Source of all values: a machine-learned model estimating the named method's output, not calculations or measurements. Some random noise has been added.

System: H substituting for Ge and the Bi-on-Si substitution on neighbouring sites in SiGe; functional: surrogate HSE06; neutral-pair binding energy (positive when the pair is more stable than its separate neutral parts): 2.27 eV.
Estimated relaxed separation work for the Sn(100)/Al2O3(100) (β-gallia structure) junction incorporating 7.2 atoms of C per square nanometre (remark: not checked against measurements) (surrogate r2SCAN): 0.08 J/m2.
The surrogate r2SCAN prediction for the work of separation (relaxed, with the impurity staying on whichever surface gives the lower energy) of the Co(0001)/La2SiO5(100) (X1 oxyorthosilicate structure) interface after the addition of a sheet density of 9.5e14 O atoms per cm² (remark: not checked against measurements) is 0.5 J/m².
For the Hf_i defect placed at the V3B2-on-Si(001) interface (remark: an idealized interface), surrogate r2SCAN gives the solute segregation energy (energy with the dopant at its preferred interface site less that with it in the semiconductor) as -2.6 eV.
Note on bulk 2H-WS2 with Cu occupying one W site sitting right next to the Pd interstitial: binding energy (cost of moving the two defects far apart, all species neutral) with surrogate HSE06 is about 1.40 eV.
When an interstitial Mn atom captured by a vacancy left by a missing Se atom in zinc-blende ZnSe is treated with surrogate HSE06, the neutral complex binding energy is 2.0 eV.
Based on surrogate r2SCAN+rVV10, the relaxed film-substrate work of separation for the TiN(001)/TiSi2(111) (C49 structure) junction incorporating H impurities at 1.3e15 cm⁻² (remark: this method has passed no lab check, and failed one on pairs that react) is estimated at about 0.56 J/m2.
For As substituting for Mo paired with the Te_S substitutional defect at nearest-neighbour distance in monolayer MoS2, the surrogate HSE06 complex binding energy (sum of the two neutral formation energies minus that of the neutral pair) is 0.98 eV.
The binding energy (drop in energy from two distant neutral defects to one neutral pair) that surrogate HSE06 assigns to the nearest-neighbour configuration of an interstitial Zr atom and Si at a site normally held by P in GaP is 2.5 eV.
For the Ru-on-N substitution in the first coordination shell of the Si vacancy in orthorhombic Si2N2O (remark: all defects neutral), the binding energy at the surrogate HSE06 level of theory is about 6.9 eV.
The predicted impurity-modified work of separation for the Cu(111)-on-LaScO3(100) (orthorhombic perovskite structure) interface carrying an amount of Cl equivalent to 0.12 ML (remark: this method failed a lab check: a work of adhesion's change between two substrates), using surrogate r2SCAN+rVV10, is 0.9 J/m2.
Question: For interstitial Ru at the junction of Pb and Si(110) (remark: an idealized interface), what is the interface segregation energy (referenced to the dopant inside the semiconductor, negative if the best interface site attracts it) in surrogate r2SCAN? Answer: -1.22 eV.
In the case of Si with substitutional Be on the Si site sitting right next to O at an interstitial site (remark: all defects neutral), the pairwise binding energy from surrogate HSE06 is 1.4 eV.
The relaxed adhesion energy (work per area to split the interface, minimized over which surface keeps the impurity) that surrogate r2SCAN+rVV10 assigns to Ag(111) deposited over 7.6 C atoms per square nanometre on ZrN(001) (rock salt structure) (remark: this method has passed no lab check, and failed one on pairs that react) is 1.6 J/m2.
